tetragonal Ta<sub>5</sub>Ge<sub>3</sub>(101)/fcc Co(111) interface / ML-r2SCAN+rVV10 / contact potential -1.08 eV
hexagonal AlB<sub>2</sub>(10-12)/hexagonal Pt<sub>2</sub>B(0001) interface / ML-r2SCAN+rVV10 / contact potential -0.86 eV